Approximate values from a learned model for known or invented materials:

ML-r2SCAN gives intermetallic CaCu7 (space group Fm-3m) a phonon contribution to the Helmholtz free energy (T = 1000 K) of -416 meV/atom.

ML-r2SCAN predicts that Ca4GeN4 (space group P21/c) has a phonon contribution to the Helmholtz free energy (T = 1000 K) of -237 meV/atom.

ML-r2SCAN predicts that the strontium iridium oxide Sr5Ir3O12 (space group P-62m) has a phonon contribution to the Helmholtz free energy (T = 1000 K) of -247 meV/atom.

ML-r2SCAN+U gives Mn3Ta2O8 (space group Immm) a phonon contribution to the Helmholtz free energy (T = 1000 K) of -241 meV/atom.

ML-r2SCAN+U predicts that nickel(III) fluoride (NiF3) (space group R-3c) has a phonon contribution to the Helmholtz free energy (T = 1000 K) of -227 meV/atom.

ML-r2SCAN predicts that the plutonium osmium boride PuOsB4 (space group I-42m) has a phonon contribution to the Helmholtz free energy (T = 1000 K) of -168 meV/atom.

ML-r2SCAN gives the lanthanum platinum tin fluoride LaPtSnF6 (space group P-31c) a phonon contribution to the Helmholtz free energy (T = 1000 K) of -377 meV/atom.

ML-r2SCAN+U gives zinc silicofluoride (ZnSiF6) (space group R-3) a phonon contribution to the Helmholtz free energy (T = 1000 K) of -214 meV/atom.